Formula  Space group  Case  Theory  Remark  Result
AgCu2PSe4  I-42m  N on Se's site  ML-r²SCAN with HSE06 band edges  further charges may be stable  ε(-1/0) − Ev 0.05 eV
SrSm2FeSe5  #140  -  ML-r²SCAN  -  modulus of rigidity (G) 28.2 GPa
Ag3GdP2S8  #15  -  ML-r²SCAN+rVV10  -  effective mass of electrons 3.1 m_0
TbAs(100)/MgB4(100) Schottky contact  -  -  ML-r²SCAN+rVV10 with HSE06 band edges  this method failed a lab check; 4f levels left out  Schottky barrier to the conduction band 1.15 eV
amorphous GeO2-TeO2-CaO (molar ratio 58:36:6)  -  -  ML-r²SCAN+rVV10  a learned potential made the glass  mass per unit volume 4.64 g/cm^3
amorphous Si0.88Al0.12O0.97N0.65  -  -  ML-r²SCAN  a learned potential made the glass  formation energy -2.08 eV atom⁻¹
BaSr2CaS2O2  R3  -  ML-r²SCAN and r²SCAN+rVV10  -  static εr 13.8
CdFe4Si4  #143  -  ML-HSE06  -  predicted bandgap energy 0.00 eV